V2Cu2Te [R-3m]; ML-r²SCAN; reflectivity at 650 nm: 49.0 %
RePt2B [Imma]; ML-r²SCAN; reflectivity at 650 nm: 60.1 %